Predictions of a model fitted to DFT.

When amorphous (HfO2)0.535(La2O3)0.166(Nb2O5)0.108(SrO)0.191 is calculated with ML-r2SCAN (remark: a learned potential made the glass), the static dielectric constant is 19.8.
When amorphous Si0.96Zr0.04O0.58N0.947 is calculated with ML-r2SCAN (remark: a learned potential made the glass), the static dielectric constant is 7.37.
We ran ML-r2SCAN on amorphous (Y2O3)0.7(Al2O3)0.3 (remark: a learned potential made the glass) and found that its static dielectric constant is 15.7.
We ran ML-r2SCAN on amorphous (ZnO)0.547(GeO2)0.232(WO3)0.168(Ga2O3)0.053 (remark: a learned potential made the glass) and found that its static dielectric constant is 11.4.
When amorphous Si36La28Hf20Ni16 oxide is calculated with ML-r2SCAN (remark: a learned potential made the glass), the static dielectric constant is 13.6.
When amorphous Hf68Fe17Lu15 oxide is calculated with ML-r2SCAN (remark: a learned potential made the glass), the static dielectric constant is 18.3.
When amorphous (HfO2)0.88(SiO2)0.06(BaO)0.06 is calculated with ML-r2SCAN (remark: a learned potential made the glass), the static dielectric constant is 17.3.
When amorphous Zr0.45Al0.35Nb0.2O1.573N0.235 is calculated with ML-r2SCAN (remark: a learned potential made the glass), the static dielectric constant is 20.0.
We ran ML-r2SCAN on amorphous (HfO2)0.63(BaO)0.19(SiO2)0.18 (remark: a learned potential made the glass) and found that its static dielectric constant is 14.2.
When amorphous Si23Sb37Se40 (at.%) is calculated with ML-r2SCAN (remark: a learned potential made the glass), the static dielectric constant is 15.6.
When amorphous Al65Si30Mg5 oxide is calculated with ML-r2SCAN (remark: a learned potential made the glass), the static dielectric constant is 7.06.
When amorphous (Al2O3)0.231(TiO2)0.364(Y2O3)0.168(SrO)0.238 is calculated with ML-r2SCAN (remark: a learned potential made the glass), the static dielectric constant is 14.9.
When amorphous (SiO2)0.75(Al2O3)0.15(Y2O3)0.1 is calculated with ML-r2SCAN (remark: a learned potential made the glass), the static dielectric constant is 6.56.
We ran ML-r2SCAN on amorphous (Al2O3)0.418(WO3)0.582 (remark: a learned potential made the glass) and found that its static dielectric constant is 8.3.
When amorphous (SrO)0.759(B2O3)0.149(TiO2)0.092 is calculated with ML-r2SCAN (remark: a learned potential made the glass), the static dielectric constant is 11.7.
We ran ML-r2SCAN on amorphous Zr72Cr19La9 oxide (remark: a learned potential made the glass) and found that its static dielectric constant is 22.0.